Estimates, from a fitted model

Columns: ML-estimated energy gap [eV]; ML-estimated static dielectric constant; ML-estimated average volume per atom [Å³]; ML-estimated enthalpy of formation [eV/at.]; ML-estimated thermal conductivity [W m⁻¹ K⁻¹]
CeTbO3 | 2.69 21.3 15.03 -3.9 2.8
SiSn5.3Co0.7O8 | 2.20 12.0 16.92 -1.7 2.3
CeLiSe2 | 2.06 15.3 24.6 -2.0 1.8
Rb2CaTa2Se11 | 1.53 11.9 28.9 -0.9 0.62
SnCsSe2 | 1.69 11.7 35.1 -0.9 0.69
AgZnP | 0.81 22.5 17.21 -0.18 1.8
Ca3Ag2Br2B4 | 1.58 12.5 19.16 -0.72 12
LiMgAs0.9V0.1O4 | 4.43 7.8 10.98 -2.3 3.6
NiLu2SrO5 | 2.44 19.5 12.63 -3.1 2.6
K0.8Ag0.2ClO3 | 4.27 5.8 17.00 -0.67 1.0
Pb4P4Ru | 0.53 34.9 23.4 -0.17 3.1
RbI3 | 1.69 6.6 45.6 -0.9 0.46
Cs3Sb1.8Bi0.2Cl9 (P321, trigonal) | 2.86 11.5 33.4 -1.6 0.34
La2TeCoO6 | 2.27 19.5 13.71 -2.6 1.6
CuLa3GeTe7 | 1.04 18.1 30.7 -1.2 0.73
ZnS0.57Se0.43 | 3.05 8.8 21.0 -1.0 8